Machine-learning estimates for materials that may not exist (not first-principles results).

Ra2HClF2 (space group P4mm), at 300 K / ML-r²SCAN / lattice thermal conductivity without isotope scattering: 2.73 W/(m K)
CdAlSbSe (space group R3m) / ML-r2SCAN+rVV10 / r2SCAN-BTE orientationally averaged lattice thermal conductivity at 300 K in the isotopically pure limit: 8.8 W/(m K)
Ge$_{6}$W$_{8}$Mo$_{3}$As$_{6}$Te$_{5}$Se$_{2}$S$_{15}$ (space group P3), temperature: 300 / ML-r2SCAN+rVV10 / r2SCAN-BTE orientationally averaged lattice thermal conductivity at 300 K in the isotopically pure limit: 39 W/(m K)
Cr$_{4}$Sn$_{6}$B$_{2}$O$_{21}$ (space group C2/c), at a temperature of 300 K / ML-r²SCAN / lattice thermal conductivity without isotope scattering: 13.8 W/(m K)
SrCaSO (space group C2/c), at 300 K / ML-r²SCAN / lattice thermal conductivity without isotope scattering: 5.0 W/(m K)
Ba$_{2}$AlFe$_{3}$Te$_{2}$O$_{16}$ (space group P-1), at a temperature of 300 K / ML-r²SCAN / lattice thermal conductivity without isotope scattering: 4.0 W/(m K)
Na3Pd2AuSe4 (space group Cm), at 300 K / ML-r²SCAN / lattice thermal conductivity without isotope scattering: 0.76 W/(m K)
SrZn$_{3}$O$_{4}$ (space group Cm), at a temperature of 300 K / ML-r²SCAN / lattice thermal conductivity without isotope scattering: 5.0 W/(m K)
DyTiO$_{3}$Br (space group C2/m) / ML-r²SCAN / r2SCAN-BTE orientationally averaged lattice thermal conductivity at 300 K in the isotopically pure limit: 3.13 W/(m K)
LaLu$_{15}$O$_{16}$Se$_{8}$ (space group Cm), temperature: 300 / ML-r²SCAN / r2SCAN-BTE orientationally averaged lattice thermal conductivity at 300 K in the isotopically pure limit: 5.2 W/(m K)
Ho$_{7}$Al$_{4}$InGa$_{4}$O$_{24}$ (space group Pmmn), temperature: 300 / ML-r²SCAN / r2SCAN-BTE orientationally averaged lattice thermal conductivity at 300 K in the isotopically pure limit: 5.2 W/(m K)
CdZn3Se4 (space group P21) / ML-r2SCAN+rVV10 / r2SCAN-BTE orientationally averaged lattice thermal conductivity at 300 K in the isotopically pure limit: 6.8 W/(m K)